CoPd on amorphous HfO2 with 7 O/nm² between them by ML-r2SCAN meta-GGA (remark: a learned potential made the glass) → work of adhesion Wad for rigid separation 2.47 J/m^2